Predictions of a model fitted to DFT for known or invented materials (not first-principles results)

ML-r²SCAN gives PdSbS [P213] (remark: without LO-TO splitting) a top zone-centre optical mode of 289 cm-1. ML-r²SCAN predicts that B22P4S3 [C2/m] (remark: without LO-TO splitting) has a top zone-centre optical mode of 1080 cm-1. ML-r²SCAN gives Cr2CaO7 [P2_1] (remark: without LO-TO splitting) a top zone-centre optical mode of 1055 cm-1. ML-r2SCAN+U gives Sr3FeTiO7 [I4mm] (remark: without LO-TO splitting) a top zone-centre optical mode of 691 cm-1. ML-r²SCAN predicts that Ta2CdBa3O9 [P-3m1] (remark: without LO-TO splitting) has a top zone-centre optical mode of 839 cm-1. ML-r²SCAN gives ScCaCF [P4/nmm] (remark: without LO-TO splitting) a top zone-centre optical mode of 556 cm-1. ML-r2SCAN+rVV10 gives SrGe2As2 [P4_2mc] (remark: without LO-TO splitting) a top zone-centre optical mode of 276 cm-1. ML-r²SCAN predicts that LiCl [Fm-3m] (remark: without LO-TO splitting) has a top zone-centre optical mode of 204 cm-1. ML-r2SCAN+rVV10 gives SnSiSe3 [Cc] (remark: without LO-TO splitting) a top zone-centre optical mode of 478 cm-1. ML-r²SCAN gives Be2Y2O5 [C2/c] (remark: without LO-TO splitting) a top zone-centre optical mode of 886 cm-1. ML-r²SCAN predicts that C2H6Cl3O2Ta [P-1] (remark: without LO-TO splitting) has a top zone-centre optical mode of 3279 cm-1. ML-r²SCAN predicts that MoO3 [Pnma] (remark: without LO-TO splitting) has a top zone-centre optical mode of 1027 cm-1.